Estimates from a network trained on simulations for possibly hypothetical materials

I4/mmm WSi2(110) on R-3m PdCoO2(0001)
functional: ML-r²SCAN+rVV10
remark: this method failed a lab check
ideal work of separation (W_sep): 5.30 J m-2

Ag2CdS3SeSi (space group Pc)
functional: ML-DD-r²SCANH with spin-orbit coupling
predicted VBM–CBM gap: 2.57 eV